formula	space group	method	formation enthalpy [eV atom⁻¹]
CoY2Si2	C2/m, monoclinic	ML-DFT-r2SCAN	-0.8
LaScMgO4	P4/nmm	ML-DFT-r2SCAN	-3.4
Zn6Zr6Mg12YCa2	P6/mmm, hexagonal	ML-DFT-PBEsol	-0.1
NaSmGeO4	Pnma	ML-DFT-r2SCAN	-2.7